# ML estimates for known or invented materials

ML-r²SCAN with HSE06 band edges gives a vanadium-site vacancy (v_V) in scandium vanadate (P-1, #2) (remark: further charges may be stable) a (+1/0) thermodynamic transition level above the valence band edge of 1.96 eV. ML-hybrid DFT (HSE06) predicts that a Sb substitutional on Sn (Sb_Sn) in Sn3TiO8 (Immm, #71) (remark: further charges may be stable) has a (+1/0) thermodynamic transition level above the valence band edge of 3.04 eV. ML-DFT (r2SCAN) predicts that the Ca_Ta + Ta_Ca antisite pair in Ta4CaO11 (P6_322, #182) (charge: 0) has a formation energy of a pair of neighbouring anti-site defects of 3.66 eV. ML-DFT (r2SCAN) predicts that aluminum containing dissolved vanadium at 600 kelvin has a grain boundary segregation free energy of -0.22 eV.